Estimates for ideal, clean interfaces

Pnma HfSi(001) on Cc Ga2Se3(010) was studied in ML-predicted r²SCAN+rVV10 (remark: this method failed a lab check: work of separation), where its work of separation equals 1.26 J/m².
I4/mmm WSi2(101) on Fm-3m NbN(100) was studied in ML-predicted r²SCAN+rVV10, where its work of separation equals 2.46 J/m².
Fm-3m PbF2(111) on R-3m CaCN2(01-12) was studied in ML-predicted r²SCAN+rVV10, where its work of separation equals 0.85 J/m².
SrN₂O₆(100) deposited on Ca₃Ti₂O₇(100) was studied in ML-predicted r²SCAN+rVV10, where its work of separation equals 0.52 J/m².
Within ML-predicted r²SCAN+rVV10, PrHg(110) deposited on hexagonal MoTe₂(0001) (remark: this method failed a lab check: work of separation) is found to have a work of separation of 0.94 J/m².
Rb₂PtCl₆(110) deposited on SrTe(100) was studied in ML-predicted r²SCAN+rVV10, where its work of separation equals 0.29 J/m².
Within ML-predicted r²SCAN+rVV10, ScSe(100) deposited on Cd(0001) is found to have a work of separation of 0.72 J/m².
Within ML-predicted r²SCAN+rVV10, TaNi₃(010) deposited on La₄O₄Se₃(100) (remark: this method failed a lab check: work of separation) is found to have a work of separation of 2.03 J/m².
P63/mmc Mo2GaC(0001) on Fm-3m Rh(110) was studied in ML-predicted r²SCAN+rVV10, where its work of separation equals 5.57 J/m².
BaNb₄O₆(100) deposited on ZnCr₂O₄(100) was studied in ML-predicted r²SCAN+rVV10 (remark: this method failed a lab check: work of separation), where its work of separation equals 2.87 J/m².
Within ML-predicted r²SCAN+rVV10, RbLuO₂(0001) deposited on CsCl(110) is found to have a work of separation of 0.23 J/m².
Within ML-predicted r²SCAN+rVV10, Ir(001) on NiSi(111) (MnP structure) (remark: this method has passed no lab check, and failed one on pairs that react) is found to have a work of separation of 4.89 J/m².
Within ML-predicted r²SCAN+rVV10, CoPt(001) deposited on CdTe(110) (remark: this method failed a lab check: work of separation) is found to have a work of separation of 1.71 J/m².
La₂Hf₂O₇(110) deposited on BaSb₂O₆(10-11) was studied in ML-predicted r²SCAN+rVV10, where its work of separation equals 0.84 J/m².
Within ML-predicted r²SCAN+rVV10, VN(100) deposited on TaB(010) is found to have a work of separation of 3.5 J/m².
Within ML-predicted r²SCAN+rVV10, MgCO₃(10-14) deposited on BaTe₂(100) is found to have a work of separation of 0.41 J/m².
Mo₂N(101) deposited on Ru(10-10) was studied in ML-predicted r²SCAN+rVV10, where its work of separation equals 5.56 J/m².
a Be(0001) coating on SrO-terminated SrTiO₃(001) was studied in ML-predicted r²SCAN+rVV10 (remark: this method failed a lab check: a work of adhesion's change between two substrates), where its work of separation equals 1.04 J/m².
MgAl₂O₄(100) deposited on Zn₂SnO₄(010) [spinel (110)] was studied in ML-predicted r²SCAN+rVV10, where its work of separation equals 2.76 J/m².
Pnma MgB4(001) on P4/nmm NdOCl(001) was studied in ML-predicted r²SCAN+rVV10, where its work of separation equals 0.46 J/m².
Within ML-predicted r²SCAN+rVV10, Pd₄S(100) deposited on Re(10-11) is found to have a work of separation of 5.08 J/m².
Within ML-predicted r²SCAN+rVV10, TiAl(110) deposited on Ca₂Ge(001) (remark: this method failed a lab check: work of separation) is found to have a work of separation of 1.43 J/m².
Ru(0001) deposited on Cu₃TaS₄(110) was studied in ML-predicted r²SCAN+rVV10 (remark: this method failed a lab check: work of separation), where its work of separation equals 1.61 J/m².
Within ML-predicted r²SCAN+rVV10, CoSi₂(110) deposited on CaGe₂O₅(10-1) (remark: this method failed a lab check: work of separation) is found to have a work of separation of 2.09 J/m².
Within ML-predicted r²SCAN+rVV10, Pca21 HfO2(100) on Pna21 MgSiN2(010) is found to have a work of separation of 3.02 J/m².
Within ML-predicted r²SCAN+rVV10, Cmcm ZrGe2(001) on Fm-3m ScSb(100) is found to have a work of separation of 1.22 J/m².
Within ML-predicted r²SCAN+rVV10, Co₂MnGa(100) deposited on Ac(100) is found to have a work of separation of 3 J/m².
Within ML-predicted r²SCAN+rVV10, TmMg(100) deposited on Zr(10-11) is found to have a work of separation of 2.57 J/m².
NbB(010) deposited on YPO₄(110) was studied in ML-predicted r²SCAN+rVV10 (remark: this method failed a lab check: work of separation), where its work of separation equals 1.59 J/m².
KHoS₂(10-14) deposited on BaMgF₄(010) was studied in ML-predicted r²SCAN+rVV10, where its work of separation equals 0.73 J/m².
Within ML-predicted r²SCAN+rVV10, a Cr(110) coating on B-terminated VB₂(0001) (remark: this method has passed no lab check, and failed one on pairs that react) is found to have a work of separation of 5.26 J/m².
Within ML-predicted r²SCAN+rVV10, Cmcm NiB(110) on P21/c Ba3As14(010) (remark: this method failed a lab check: work of separation) is found to have a work of separation of 1.31 J/m².